At the ML-r2SCAN+rVV10 level, amorphous Hf32Sb19Te49 (remark: a learned potential made the glass) shows a density of 7.9 g/cm³.
At the ML-r2SCAN+rVV10 with HSE06 band edges level, orthorhombic Gd3NbO7 (100) on monoclinic Rh2O3 (100) (remark: 4f levels left out) shows a valence offset (film less substrate) of -0.8 eV.
According to an ML model of the study of a defect (r2SCAN, against HSE06's band edges), B incorporated on the Si sublattice in tetragonal As4 Be1 Si2 Zn1 (space group #82) (remark: further charges may be stable) has a defect's formation energy in mid-gap, under the growth that favours it of 0.5 eV.
According to ML-r2SCAN+rVV10, monoclinic In1 La1 Se4 Sn1 (space group #4) has a formation energy of -1.1 eV/atom.